Surrogate-model predictions

cubic Cr (110) on top of tetragonal CaGeN2 (110) | estimated r2SCAN+rVV10 (remark: this method failed a lab check: work of separation) | work of separation: 2.8 J/m²
P63/mmc Ti(10-10) on P6/mmm ScB2(10-11) | estimated r2SCAN+rVV10 | work of separation: 3.9 J/m²